Surrogate-model predictions

{"formula": "wurtzite GaN", "case": "complex formed by a Sc substitutional on Ga and the N self-interstitial (Sc_Ga–N_i)", "xc": "estimated HSE06", "remark": "shallow levels aren't counted", "(0/−1) acceptor level above the valence band [eV]": 2.44}
{"formula": "alpha-quartz SiO2", "sg": "P3221, #154", "case": "complex formed by a Ga substitutional on Si and a N interstitial defect (Ga_Si–N_i)", "xc": "ML-estimated HSE06", "remark": "shallow levels aren't counted", "(+1/0) donor level above the valence band [eV]": 1.86}
{"formula": "zinc-blende SiC", "case": "complex formed by a Ge substitutional on Si and a Li substitutional on Si (GeSi–LiSi)", "xc": "surrogate HSE06", "remark": "shallow levels aren't counted", "(+1/0) donor level above the valence band [eV]": 0.03}